Approximate values from a learned model for known or invented materials (not first-principles results)

| crystal | space group | method | remark | result |
|---|---|---|---|---|
| La4GeBiS2 | P2/m | ML-r²SCAN+rVV10 | - | plasma frequency 3.0 eV |
| a-Sr0.6Ti0.32Ta0.08O1.44 | - | ML-r²SCAN with HSE06's shift | a learned potential made the glass; this method failed a lab check | estimated Tauc gap 4.8 eV |
| Ag2BeGeO4 | Pca2_1 | ML-r²SCAN | - | mean electron effective mass 0.4 m_e |
| SrY2S2F4 | I4/mmm | ML-PBEsol | - | shear modulus 52 GPa |